1. monoclinic Al2Cd3O8Ti in P21: ML-r²SCAN+SOC spin splitting of the valence band 2.2 meV
2. orthorhombic N4TiZr2 in Cmce: ML-r²SCAN+SOC spin splitting of the valence band 0.0 meV
3. RaCeV2O8 in P-3m1: ML-r²SCAN+SOC spin splitting of the valence band 0.0 meV
4. monoclinic C16H8Re2Cl2O2 in P21/c: ML-r²SCAN+SOC spin splitting of the valence band 0.0 meV